Output of a DFT surrogate (not calculations).

## Zn2HfCu2O6 (Pnma)
ML-r2SCAN+U results
formation enthalpy: -1.89 eV/atom